Machine-learning estimates, not calculations

GaAs (110) [F-43m] deposited on LaScO₃ (001) [Pnma] by ML-predicted r2SCAN+rVV10 -> work per unit area to separate the interface into two free surfaces 1.41 J m-2
Pnma SnSe(100) on Fddd RuAl2(001) by ML-predicted r2SCAN+rVV10 -> work per unit area to separate the interface into two free surfaces 1.15 J m-2
TiGa₃ (101) [I4/mmm] deposited on Tc (10-10) [P6₃/mmc] by ML-predicted r2SCAN+rVV10 -> work per unit area to separate the interface into two free surfaces 3.94 J m-2
I4/m Hf5Te4(110) on Fm-3m Co2FeSi(100) by ML-predicted r2SCAN+rVV10 -> work per unit area to separate the interface into two free surfaces 2.22 J m-2
Cu (110) [Fm-3m] deposited on Cs₂SnCl₆ (110) [Fm-3m] by ML-predicted r2SCAN+rVV10 (remark: this method failed a lab check: work of separation) -> work per unit area to separate the interface into two free surfaces 0.81 J m-2
LaNi₂ (100) [Fd-3m] deposited on NbGa₃ (001) [I4/mmm] by ML-predicted r2SCAN+rVV10 -> work per unit area to separate the interface into two free surfaces 3.12 J m-2
Mo₃Ge (100) [Pm-3n] deposited on VH₂ (111) [Fm-3m] by ML-predicted r2SCAN+rVV10 -> work per unit area to separate the interface into two free surfaces 3.05 J m-2
YIr₂ (110) [Fd-3m] deposited on LiB₃O₅ (100) [Pna2₁] by ML-predicted r2SCAN+rVV10 (remark: this method failed a lab check: work of separation) -> work per unit area to separate the interface into two free surfaces 1.58 J m-2
WSe₂ (0001) [P6₃/mmc] deposited on Ba₂ZnO₃ (001) [C2/c] by ML-predicted r2SCAN+rVV10 -> work per unit area to separate the interface into two free surfaces 0.39 J m-2
Ni (110) [Fm-3m] deposited on CuGaSe₂ (110) [I-42d] by ML-predicted r2SCAN+rVV10 (remark: this method failed a lab check: work of separation) -> work per unit area to separate the interface into two free surfaces 2.13 J m-2
TaMoN (001) [P4/nmm] deposited on Mo₂N (101) [I4₁/amd] by ML-predicted r2SCAN+rVV10 -> work per unit area to separate the interface into two free surfaces 3.18 J m-2
Mo(110) on BN(110) (zinc blende structure) by ML-predicted r2SCAN+rVV10 (remark: this method failed its lab check) -> reversible work per unit area to separate the interface into two free surfaces 2.7 J m-2